Estimates, from a fitted model

Columns: ML-estimated band gap [eV]; ML-estimated formation enthalpy [eV per atom]; ML-estimated bulk modulus [GPa]; ML-estimated linear coefficient of thermal expansion [10⁻⁶/K]; ML-estimated elastic modulus [gigapascals]
P6₃/m Er(HSe)₃: 2.7 -0.79 27.6 17.0 36.0
KAuCr2O8: 1.6 -1.5 28.2 24.2 36.8
AgLa2RbSe4: 2.0 -1.7 39.9 15.6 53
Sn₀.₉₂Ge₀.₀₈S: 1.2 -0.49 33.6 14.9 45.3
In1.3Cu0.7Te2.1: 1.0 -0.35 36.2 9.0 47.2
Bi₀.₅As₁.₅Se₃: 1.2 -0.17 29.8 18.4 39.9
GaN0.95Sb0.05: 2.3 -0.63 185 4.0 256
Rb₂MnAs₂S₆: 2.0 -0.75 19.4 23.3 26.3
iron erbium selenide (FeEr₂Se₄): 1.2 -1.6 64 8.7 67
FeSbSe3: 0.61 -0.31 31.8 15.0 39.8
InAs₀.₂₇Sb₀.₇₃: 0.12 -0.18 50.1 4.9 59
SrFeP₀.₀₂As₁.₉₈O₇: 2.8 -2.0 71 11.5 86
RuAs₀.₂Sb₀.₈S: 0.9 -0.48 130 8.5 215
In1.9Cu0.1Se2.8: 1.4 -0.61 33.1 11.3 38.5
F₂C₄SeO₂Cl₂: 3.4 -0.65 8.4 30.8 11.6
GdB(SbS₄)₂: 2.0 -0.69 31.1 12.8 36.2
LaONdS₂: 2.5 -2.9 86 11.8 100
HoFe0.54Ga0.46O3: 2.4 -3.0 190 9.3 210
CaGd2Si2PdO9: 2.6 -3.1 132 7.7 146
AuBiSeCl₄: 2.2 -0.63 18.3 25.0 20.4
RbLuSe₀.₂S₁.₈: 3.7 -2.1 48.6 15.1 74
tin indium telluride (Sn₀.₈₂In₀.₁₈Te): 0.21 -0.31 37.7 20.6 54
Pnma PrSI: 3.0 -2.1 39.9 18.2 47.5
P42/mnm K6Ni2O5: 1.5 -1.4 37.1 25.4 34.9
Pm3̄m Ag₃SBr₀.₁₆I₀.₈₄: 1.0 -0.19 44.2 21.5 29.3
BiSBr₀.₆₇Cl₀.₃₃: 1.9 -0.63 28.6 21.4 35.1
KSrAsS₄: 2.9 -1.2 22.7 23.9 29.0
Na2Ga2GeSe6: 2.6 -0.8 23.6 14.3 31.1
scandium trihydride: 2.4 -0.52 89 13.7 142
calcium vanadium iron oxide (Ca₂VFeO₆): 1.7 -2.7 143 9.7 162
copper magnesium oxide (Cu₁.₆Mg₀.₄O) (Pn3̄m): 2.3 -1.1 109 6.2 55
PbTe₀.₈Se₀.₂: 0.24 -0.38 43.3 20.6 61